# Values estimated by a neural network for real and hypothetical materials (not calculations)

- Ca5Cu2Ir2O12 [P1]: ML-DFT-r2SCAN hole mass 7 m_e
- Ti3Cr3Ga16Se8 (titanium chromium gallium selenide) [P-3m1]: ML-DFT-r2SCAN plasma frequency 1.9 eV
- Si0.7Y0.3O1.28N0.38 glass: ML-DFT-r2SCAN (remark: a learned potential made the glass) formation energy -2.7 eV/atom
- TlTbSe2 (thallium terbium selenide) [R-3m]: ML-r2SCAN+rVV10 shear modulus 27 GPa
- YBiO4 [C2/c], (010) surface, from the bulk band edges: ML-DFT-r2SCAN ionization potential 7.9 eV
- BeAlSiO4(OH) [P21/c]: ML-DFT-r2SCAN shear modulus 107 GPa
- LaCoS3 (lanthanum cobalt sulfide) [Pnma]: ML-r2SCAN+rVV10 energy of formation -1.5 eV per atom
- NaTlIrO5 (sodium thallium iridium oxide) [P-3m1]: ML-DFT-r2SCAN shear modulus 25 GPa
- LiBaAgSiO4 [I-4]: ML-DFT-r2SCAN hole mass 2.3 m_e
- iridium(001) on diamond-structured carbon(110): ML-r2SCAN+rVV10 with HSE06 band edges electron barrier 4.1 eV
- Ta2Se–monolayer MoSSe (Se side down) interface: ML-r2SCAN+rVV10 unrelaxed work of separation 0.3 J/m²
- tantalum(110)/sodium pentasulfide (001) interface: ML-r2SCAN+rVV10 (remark: this method failed a lab check) work of separation 4.4 J/m²
- CoPtSb2 [P-3m1], (10-11) surface: ML-DFT-r2SCAN work function 4.6 eV
- CsCr2OsO6 (cesium chromium osmium oxide) [P63/mcm], (11-22) surface: ML-r2SCAN+U ionization potential 4.2 eV
- Pt3Sn(111) on scandium nitride (001): ML-r2SCAN+rVV10 with HSE06 band edges electron barrier 0.1 eV
- La4Mn2Te6Pd3Rh3 [Pm]: ML-DFT-r2SCAN shear modulus 28 GPa
- Cr3Mn8Rh intermetallic [P3m1]: ML-DFT-r2SCAN plasma frequency 1.4 eV
- bilayer CuTe2I: ML-r2SCAN+rVV10 (remark: this method failed a lab check) work of separation 0.30 J/m²
- BaLaNi2Sb2 (barium lanthanum nickel antimonide) [P-3m1], (01-11) surface: ML-r2SCAN+rVV10 work function 3.3 eV
- In2AlN3 (indium aluminum nitride) [Cmc21]: ML-r2SCAN+rVV10, without spin-orbit coupling, over all directions mean electron mass 0.18 electron masses
- Pt6AuZn5 intermetallic [Immm]: ML-DFT-r2SCAN plasma frequency 6.4 eV
- amorphous Al46La44Zr7Te3 oxide: ML-r2SCAN with HSE06's shift (remark: a learned potential made the glass; this method failed a lab check) estimated Tauc gap 5.2 eV
- bismuth(0001)–monolayer tin monosulfide interface: ML-r2SCAN+rVV10 unrelaxed work of separation 0.4 J/m²
- Mg4Al7GaSi4Sb16 [P-1]: ML-r2SCAN+rVV10 estimated band gap 1.0 eV